Fe (110)/PdSe2 monolayer contact by ML-r2SCAN+rVV10 with HSE06 band edges (remark: this method failed a lab check) -> electron injection barrier 1.09 eV
cubic NaBaBi [F-43m, no. 216], (211) facet by ML-r2SCAN meta-GGA -> specific surface energy 0.48 J m⁻²
CaLiBiF6 [P42nm] by ML-HSE06 hybrid DFT -> predicted band gap 6.39 eV
orthorhombic BaMnSc2S5 [Pnma, no. 62], (001) facet by ML-r2SCAN+rVV10 -> specific surface energy 0.87 J m⁻²